# Values estimated by a neural network for possibly hypothetical materials (not simulated directly)

junction between InxGa1−xAs (x = 0.875) and In0.625Ga0.375As0.0625P0.9375 (substrate: InP(001))
functional: ML-HSE06 + spin-orbit coupling
remark: this method failed a lab check
ΔEc (In0.625Ga0.375As0.0625P0.9375 relative to In0.875Ga0.125As): 0.53 eV

junction between In0.6875Ga0.3125As0.625Sb0.375 and AlxGa1−xAs (x = 0.5625) (substrate: GaAs(001))
functional: ML-HSE06 + spin-orbit coupling
remark: this method failed a lab check
ΔEc (Al0.5625Ga0.4375As relative to In0.6875Ga0.3125As0.625Sb0.375): 0.68 eV

junction between Si1−xGex (x = 0.78125) and Si1−xGex (x = 0.625) (substrate: Si0.25Ge0.75(001))
functional: ML-HSE06 + spin-orbit coupling
remark: this method failed a lab check
ΔEc (Si0.375Ge0.625 relative to Si0.21875Ge0.78125): -0.16 eV

junction between InAs and In0.4375Al0.1875Ga0.375As0.9375Sb0.0625 (substrate: InP(001))
functional: ML-HSE06 + spin-orbit coupling
remark: this method failed a lab check
ΔEc (In0.4375Al0.1875Ga0.375As0.9375Sb0.0625 relative to InAs): 0.37 eV

In0.5Ga0.5Sb/In0.6875Ga0.3125Sb on In0.125Al0.875Sb(001)
functional: ML-HSE06 + spin-orbit coupling
remark: this method failed a lab check
ΔEc (In0.6875Ga0.3125Sb relative to In0.5Ga0.5Sb): -0.06 eV

junction between GaSb and InxAl1−xAs (x = 0.875) (substrate: In0.125Ga0.875Sb(001))
functional: ML-HSE06 + spin-orbit coupling
remark: this method failed a lab check
ΔEc (In0.875Al0.125As relative to GaSb): -0.69 eV

junction between Si1−xGex (x = 0.5) and AlxGa1−xAs (x = 0.6875) (substrate: GaAs(110))
functional: ML-HSE06 + spin-orbit coupling
remark: this method failed a lab check
ΔEc (Al0.6875Ga0.3125As relative to Si0.5Ge0.5): 0.31 eV

junction between In0.625Ga0.375As0.5625P0.4375 and GaAs1−xSbx (x = 0.375) (substrate: InP(001))
functional: ML-HSE06 + spin-orbit coupling
remark: this method failed a lab check
ΔEc (GaAs0.625Sb0.375 relative to In0.625Ga0.375As0.5625P0.4375): 0.21 eV

AlAs0.4375P0.5625/In0.75Al0.25P on GaAs(001)
functional: ML-HSE06 + spin-orbit coupling
remark: this method failed a lab check
ΔEc (In0.75Al0.25P relative to AlAs0.4375P0.5625): 0.32 eV

In0.75Ga0.25As0.875Sb0.125/InAs on AlSb(110)
functional: ML-HSE06 + spin-orbit coupling
remark: this method failed a lab check
ΔEc (InAs relative to In0.75Ga0.25As0.875Sb0.125): 0.02 eV

junction between Si and Si1−xGex (x = 0.53125) (substrate: Si0.5Ge0.5(001))
functional: ML-HSE06 + spin-orbit coupling
remark: this method failed a lab check
ΔEc (Si0.46875Ge0.53125 relative to Si): 0.47 eV

junction between InP1−xSbx (x = 0.1875) and In0.625Al0.375As0.875Sb0.125 (substrate: In0.625Al0.375As(001))
functional: ML-HSE06 + spin-orbit coupling
remark: this method failed a lab check
ΔEc (In0.625Al0.375As0.875Sb0.125 relative to InP0.8125Sb0.1875): 0.10 eV

junction between Al0.5Ga0.5As0.9375Sb0.0625 and AlAs (substrate: GaAs(001))
functional: ML-HSE06 + spin-orbit coupling
remark: this method failed a lab check
ΔEc (AlAs relative to Al0.5Ga0.5As0.9375Sb0.0625): -0.26 eV

Al0.125Ga0.875N/In0.375Al0.625N on GaN(0001)
functional: ML-HSE06 + spin-orbit coupling
remark: this method failed a lab check
ΔEc (In0.375Al0.625N relative to Al0.125Ga0.875N): -0.55 eV

junction between InxAl1−xAs (x = 0.875) and InxGa1−xP (x = 0.6875) (substrate: InP(001))
functional: ML-HSE06 + spin-orbit coupling
remark: this method failed a lab check
ΔEc (In0.6875Ga0.3125P relative to In0.875Al0.125As): 0.37 eV

junction between GaAs and In0.3125Al0.4375Ga0.25As (substrate: GaAs(001))
functional: ML-HSE06 + spin-orbit coupling
remark: this method failed a lab check
ΔEc (In0.3125Al0.4375Ga0.25As relative to GaAs): 0.12 eV

Al0.75Ga0.25P/Al0.375Ga0.625P on GaAs(001)
functional: ML-HSE06 + spin-orbit coupling
remark: this method failed a lab check
ΔEc (Al0.375Ga0.625P relative to Al0.75Ga0.25P): 0.14 eV

junction between Si0.53125Ge0.4375Sn0.03125 and Si (substrate: Si0.95Ge0.05(001))
functional: ML-HSE06 + spin-orbit coupling
remark: this method failed a lab check
ΔEc (Si relative to Si0.53125Ge0.4375Sn0.03125): -0.17 eV

junction between AlxGa1−xP (x = 0.25) and Al0.875Ga0.125As0.0625P0.9375 (substrate: Ge(110))
functional: ML-HSE06 + spin-orbit coupling
remark: this method failed a lab check
ΔEc (Al0.875Ga0.125As0.0625P0.9375 relative to Al0.25Ga0.75P): -0.21 eV

junction between Al0.625Ga0.375As0.8125P0.1875 and Al0.25Ga0.75As0.875P0.125 (substrate: In0.6875Ga0.3125P(001))
functional: ML-HSE06 + spin-orbit coupling
remark: this method failed a lab check
ΔEc (Al0.25Ga0.75As0.875P0.125 relative to Al0.625Ga0.375As0.8125P0.1875): -0.03 eV

junction between Ge and Si1−xGex (x = 0.1875) (substrate: AlAs0.8125Sb0.1875(001))
functional: ML-HSE06 + spin-orbit coupling
remark: this method failed a lab check
ΔEc (Si0.8125Ge0.1875 relative to Ge): -0.49 eV

junction between GaAs and Al0.125Ga0.875As0.6875Sb0.3125 (substrate: In0.75Al0.25As(001))
functional: ML-HSE06 + spin-orbit coupling
remark: this method failed a lab check
ΔEc (Al0.125Ga0.875As0.6875Sb0.3125 relative to GaAs): 0.21 eV

junction between In0.0625Al0.6875Ga0.25N and Mg0.1875Cd0.125Zn0.6875O (substrate: In0.25Ga0.75N(0001))
functional: ML-HSE06 + spin-orbit coupling
remark: this method failed a lab check
ΔEc (Mg0.1875Cd0.125Zn0.6875O relative to In0.0625Al0.6875Ga0.25N): -0.94 eV

junction between ZnO and InxAl1−xN (x = 0.1875) (substrate: ZnO(10−10))
functional: ML-HSE06 + spin-orbit coupling
remark: this method failed a lab check
ΔEc (In0.1875Al0.8125N relative to ZnO): 0.62 eV

junction between Si1−xGex (x = 0.96875) and Sn (substrate: Si0.5Ge0.5(001))
functional: ML-HSE06 + spin-orbit coupling
remark: this method failed a lab check
ΔEc (Sn relative to Si0.03125Ge0.96875): -0.16 eV

junction between In0.9375Al0.0625As0.875Sb0.125 and In0.25Al0.75As0.4375Sb0.5625 (substrate: InP(110))
functional: ML-HSE06 + spin-orbit coupling
remark: this method failed a lab check
ΔEc (In0.25Al0.75As0.4375Sb0.5625 relative to In0.9375Al0.0625As0.875Sb0.125): 0.87 eV

junction between AlP and Ge (substrate: GaAs(001))
functional: ML-HSE06 + spin-orbit coupling
remark: this method failed a lab check
ΔEc (Ge relative to AlP): 0.43 eV

In0.125Al0.875N/Al0.5625Ga0.4375N on AlN(10−10)
functional: ML-HSE06 + spin-orbit coupling
remark: this method failed a lab check
ΔEc (Al0.5625Ga0.4375N relative to In0.125Al0.875N): 0.14 eV

junction between InxGa1−xAs (x = 0.0625) and Al0.125Ga0.875As0.3125Sb0.6875 (substrate: InP(001))
functional: ML-HSE06 + spin-orbit coupling
remark: this method failed a lab check
ΔEc (Al0.125Ga0.875As0.3125Sb0.6875 relative to In0.0625Ga0.9375As): 0.53 eV

junction between GaAs1−xSbx (x = 0.8125) and In0.75Al0.25As0.4375P0.5625 (substrate: InP(110))
functional: ML-HSE06 + spin-orbit coupling
remark: this method failed a lab check
ΔEc (In0.75Al0.25As0.4375P0.5625 relative to GaAs0.1875Sb0.8125): -0.27 eV

GaSb/In0.1875Al0.8125As0.875Sb0.125 on In0.5Ga0.5As(110)
functional: ML-HSE06 + spin-orbit coupling
remark: this method failed a lab check
ΔEc (In0.1875Al0.8125As0.875Sb0.125 relative to GaSb): 0.16 eV

junction between InxGa1−xAs (x = 0.25) and GaAs1−xPx (x = 0.5625) (substrate: In0.5Al0.5As(001))
functional: ML-HSE06 + spin-orbit coupling
remark: this method failed a lab check
ΔEc (GaAs0.4375P0.5625 relative to In0.25Ga0.75As): 0.42 eV